Approximate values from a learned model

monoclinic La₂NiGe₂ [#7] by ML-r2SCAN meta-GGA -> shear modulus 32.7 GPa
tetragonal La₄Ag₅ [#139] by ML-r2SCAN meta-GGA -> shear modulus 15.2 GPa
tetragonal Ti₅RhPt₄ [#123] by ML-r2SCAN meta-GGA -> shear modulus 91 GPa
CeMg2Si2-type BaPd₂As₂ by ML-r2SCAN+rVV10 -> shear modulus 33.6 GPa